# Surrogate-model predictions (not calculations)

Q: What does ML-r2SCAN+rVV10 give for a (110)-oriented surface of ordered AlP₀.₅As₀.₅ (I4̄2d) (from the bulk band edges)?
A: The ionization potential is 5.74 eV.